Estimates, from a fitted model

# ML-estimated band gap energy [electron-volts]; ML-estimated bulk modulus [GPa]; ML-estimated volume per atom [Å³]
Zn₀.₉₅Cd₀.₀₅Se (zinc cadmium selenide): 2.59 63 23.0
Li₂ZnGe₀.₉₇Sn₀.₀₃Se₄: 2.06 40.0 23.2
CrS₂.₈Se₀.₂: 1.07 50.1 18.20
KNbTiO₅ (potassium niobium titanium oxide): 3.25 97 14.10
NbCu₂.₉₅Tl₀.₀₅Se₄ (niobium copper thallium selenide): 2.18 36.6 22.6
Y₂Ho₄Sn₄O₁₇ (yttrium holmium tin oxide): 4.80 179 12.78
Rb4LiAgBi2Te6: 0.79 17.6 36.7
B₉.₉Li₆Mn₁.₁O₂₂Rb₅: 3.56 45.0 12.50
Ag₆I₄Te: 1.53 29.7 29.1
CeO₁.₈₅Se₀.₁₅: 2.96 136 15.16
DyO₄Sb: 4.24 162 12.74
K5NdPtCl12: 2.34 15.5 28.7
Sn₁.₀₁In₀.₀₁Ga₀.₀₁Te₀.₉₄S₀.₀₆: 0.30 36.3 31.6
Tl₀.₈Cs₀.₂Br₃ (thallium cesium bromide): 2.05 10.9 35.7
Lu₀.₉Gd₀.₁VO₄ (lutetium gadolinium vanadium oxide): 3.74 142 13.03
BaZr₀.₉₆Ti₀.₀₄Si₃O₉: 5.91 112 14.09
In₄.₂₄Bi₂₁.₇₆S₃₈ (indium bismuth sulfide): 1.05 43.4 24.9
Mg₁.₀₂₈Mn₀.₉₆₄Ca₀.₀₀₅₆Sr₀.₀₀₀₄Fe₀.₀₀₂SiO₄: 5.35 135 10.93
EuAg2SnS4: 1.87 42.2 23.4
Al₀.₉Hg₀.₁Sb₀.₉Te₀.₁: 1.33 54 29.0
Al₀.₈B₀.₂As: 1.93 84 20.8
HfS1.7Se0.3: 1.67 39.4 22.8
As₂Se₅: 1.80 13.6 27.0
Fe₀.₃₁₃₅La₀.₀₁₆₅TbTe₂ (iron lanthanum terbium telluride): 0.15 48.5 29.1
GeSeSi: 1.04 35.6 22.3
NaBa₂Nb₃O₁₀ (sodium barium niobium oxide): 3.37 106 14.16
ordered KEu₂I₅.₅Cl₁.₅: 1.89 15.8 38.8
VGe0.1P3.9 (C2/c): 0.14 83 15.77
BiClMgO₂: 3.69 49.4 17.30
Al₀.₀₈Cd₀.₉₅Sb₀.₀₅Te₀.₉₂: 1.44 41.2 32.9
Ga₀.₆₅In₀.₃₅CuSe₂ (gallium indium copper selenide): 1.36 62 22.7
Cl₂O₁₁Sb₂Se: 4.05 25.3 16.20